Crystal	Symmetry	Functional	Estimated band gap [eV]
monoclinic GaHgAgS3	Cm	ML-DFT-HSE06	1.11